Neural-network predictions for real and hypothetical materials.

We ran ML-DFT-r2SCAN on tetragonal SrPd2Ge2 (strontium palladium germanide) (No. 129) and found that its unscreened plasma energy of free electrons is 5.1 eV.
We ran ML-DFT-r2SCAN on monoclinic Y2Ir4Zn3 intermetallic (No. 12) and found that its unscreened plasma energy of free electrons is 3.0 eV.
We ran ML-DFT-r2SCAN on orthorhombic Zn2VCo3 intermetallic (No. 65) and found that its unscreened plasma energy of free electrons is 2.8 eV.
When triclinic Zr4Mn9Nb2In3 intermetallic (No. 1) is calculated with ML-DFT-r2SCAN, the unscreened plasma energy of free electrons is 1.6 eV.
When triclinic Y12Ga9Fe3Co4 intermetallic (No. 1) is calculated with ML-DFT-r2SCAN, the unscreened plasma energy of free electrons is 1.8 eV.
When tetragonal Sm5Rh4 intermetallic (No. 111) is calculated with ML-DFT-r2SCAN, the unscreened plasma energy of free electrons is 2.6 eV.
When cubic LaZnPb2O7 (lanthanum zinc lead oxide) (No. 216) is calculated with ML-DFT-r2SCAN, the unscreened plasma energy of free electrons is 1.6 eV.
When Nb5Fe4P4 (I4/m) is calculated with ML-DFT-r2SCAN, the unscreened plasma energy of free electrons is 2.2 eV.